Approximate values from a learned model for known or invented materials:

Q: What does an ML model of the study of a defect (r2SCAN, against HSE06's band edges) give for a Cl(O) center in NaW2O5(AsO4) (P212121, no. 19) (remark: further charges may be stable)?
A: The defect formation energy for a midgap Fermi level, minimized over the allowed atomic chemical potentials is 0.04 eV.